Machine-learning estimates, not calculations

ML-predicted r2SCAN+rVV10 run on ZrN(100)/Nd2O3(0001) interface (remark: this method failed a lab check: work of separation) finished: ideal work of separation = 1.63 J m-2
ML-predicted r2SCAN+rVV10 run on Ni5Ge3(100)/SnO2(110) interface (remark: this method failed a lab check: work of separation) finished: ideal work of separation = 2.05 J m-2
ML-predicted r2SCAN+rVV10 run on Co2Si(100)/AgYTe2(001) interface (remark: this method failed a lab check: work of separation) finished: ideal work of separation = 1.93 J m-2
ML-predicted r2SCAN+rVV10 run on ThCu2P2(10-11)/As2Te3(001) interface finished: ideal work of separation = 0.82 J m-2
ML-predicted r2SCAN+rVV10 run on Pnma NiGe(011) on P63/mmc Cr2AlC(0001) finished: ideal work of separation = 3.68 J m-2
ML-predicted r2SCAN+rVV10 run on TaSb2(001)/cubic CdS(110) interface (remark: this method failed a lab check: work of separation) finished: ideal work of separation = 1.68 J m-2
ML-predicted r2SCAN+rVV10 run on Pd2B(101)/AlInP2(112) [zincblende (110)] interface (remark: this method failed a lab check: work of separation) finished: ideal work of separation = 1.61 J m-2
ML-predicted r2SCAN+rVV10 run on Mo2B(101)/Mn2Au(110) interface finished: ideal work of separation = 3.47 J m-2
ML-predicted r2SCAN+rVV10 run on HfW2(110)/TaN(10-11) [P-62m] interface finished: ideal work of separation = 4.13 J m-2
ML-predicted r2SCAN+rVV10 run on Ca4P2O(001)/InAs(100) interface finished: ideal work of separation = 0.94 J m-2
ML-predicted r2SCAN+rVV10 run on AlN(10-10)/Sr2Si(100) interface finished: ideal work of separation = 1.4 J m-2
ML-predicted r2SCAN+rVV10 run on A15 W(111)/Zn(0001) interface finished: ideal work of separation = 3.85 J m-2
ML-predicted r2SCAN+rVV10 run on PtSb(10-10)/Ta2GaC(0001) interface finished: ideal work of separation = 3.22 J m-2
ML-predicted r2SCAN+rVV10 run on I4/mmm MoSi2(001) on I4/mmm NbGa3(001) finished: ideal work of separation = 3.07 J m-2
ML-predicted r2SCAN+rVV10 run on tetragonal MoO2(100)/BaMg2Bi2(0001) interface (remark: this method failed a lab check: work of separation) finished: ideal work of separation = 0.95 J m-2
ML-predicted r2SCAN+rVV10 run on PrHg(110)/ZnGeAs2(110) interface (remark: this method failed a lab check: work of separation) finished: ideal work of separation = 1.83 J m-2